Compound & Space group & Theory & Static dielectric constant κ \\
\hline
monoclinic ordered BeI1.5Cl1.5 & C2 & ML-r²SCANh & 5.03 \\
rhombohedral Cu2GeMnS4 & R3 & ML-r²SCAN and PBEsol+U & 11.4 \\
orthorhombic Ga2HgSe3 & Pmma & ML-DFT (r2SCAN) & 12.1 \\
monoclinic FeH2MoO4 & P21 & ML-r²SCAN+U, with HSE06's ε∞ & 11.2 \\